Values estimated by a neural network for known or invented materials (not calculations).

We ran ML-r2SCAN on Li2SrPbO4 (#121) and found that its formation energy is -1.93 eV atom⁻¹. We ran ML-r2SCAN on TlAlGeSe3 (#11) and found that its formation energy is -0.63 eV atom⁻¹.